Within ML-r²SCAN+rVV10, Fd-3m ZnGa2O4(111) on Pnma SnSe(100) (remark: this method failed a lab check) is found to have a work of separation of 1.56 J/m². Within ML-r²SCAN+rVV10, hexagonal BaAgSb(0001) covered by cubic niobium-tin(111), lattice match 2 (remark: this method failed a lab check) is found to have a work of separation of 1.54 J/m². rhombohedral indium fluoride (01-12) covered by rhombohedral Sr3P2O8(0001), lattice match 2 was studied in ML-r²SCAN+rVV10 (remark: this method failed a lab check), where its work of separation equals 0.33 J/m². tetragonal copper indium sulfide (110) covered by sulvanite-type copper vanadium selenide (110) was studied in ML-r²SCAN+rVV10 (remark: this method failed a lab check), where its work of separation equals 0.78 J/m². Within ML-r²SCAN+rVV10, hexagonal manganese arsenide (10-10) covered by orthorhombic CaAg(001) (remark: this method failed a lab check) is found to have a work of separation of 1.79 J/m². Fm-3m ScAs(100) on Pnma ThS2(001), fit 2 was studied in ML-r²SCAN+rVV10 (remark: this method failed a lab check), where its work of separation equals 0.84 J/m². Within ML-r²SCAN+rVV10, rhombohedral SnSb2Te4(0001) covered by rhombohedral Sb2TeSe2(0001) (remark: this method failed a lab check) is found to have a work of separation of 0.31 J/m². Fm-3m ThGe(100) on Fm-3m TaN(100), fit 2 was studied in ML-r²SCAN+rVV10 (remark: this method failed a lab check), where its work of separation equals 1.90 J/m².